Machine-learning estimates, not calculations

Q: What does estimated r2SCAN+rVV10 give for the Pd3Sn(111)/YCu5(0001) interface?
A: The work per unit area to separate the interface into two free surfaces is 3.5 J/m².

Q: What does estimated r2SCAN+rVV10 give for the YNi2(100)/TiC(100) interface?
A: The work per unit area to separate the interface into two free surfaces is 2.9 J/m².

Q: What does estimated r2SCAN+rVV10 give for the Mo3Ga(111)/Sc2O2S(0001) interface (remark: this method failed a lab check: work of separation)?
A: The work per unit area to separate the interface into two free surfaces is 1.9 J/m².

Q: What does estimated r2SCAN+rVV10 give for the CuAlS2(101)/SrO(100) interface?
A: The work per unit area to separate the interface into two free surfaces is 0.6 J/m².

Task: estimate the estimated r2SCAN+rVV10 result for the bcc W(100)/Hf2Si(001) interface.
Answer: work per unit area to separate the interface into two free surfaces 6 J/m²

Q: What does estimated r2SCAN+rVV10 give for the LaOF(101)/AlP(110) interface?
A: The work per unit area to separate the interface into two free surfaces is 1.1 J/m².

Task: estimate the estimated r2SCAN+rVV10 result for R-3m Sr2NBr(0001) on Fm-3m Cs2TeBr6(111).
Answer: work per unit area to separate the interface into two free surfaces 0.3 J/m²

Q: What does estimated r2SCAN+rVV10 give for the Sr3V2O8(01-12)/SnWO4(010) interface?
A: The work per unit area to separate the interface into two free surfaces is 0.5 J/m².